Neural-network predictions for possibly hypothetical materials (not simulated directly).

When Ti₄Al₅Co₄Ir (space group #63) is calculated with ML-r2SCAN meta-GGA, the Re(ε) at 633 nm is 6.7. When Nd₇B₃Pd₁₆ (space group #139) is calculated with ML-r2SCAN meta-GGA, the Re(ε) at 633 nm is 1.9.